# Estimates from a network trained on simulations for possibly hypothetical materials

ML-HSE06 run on monoclinic AgAlTeSe [Cc] finished: electronic permittivity = 6.6
ML-r2SCAN+rVV10 run on Ti2N(110) (anti-rutile structure) with a Sn(100) overlayer (remark: this method failed a lab check) finished: work of separation = 2.7 J/m²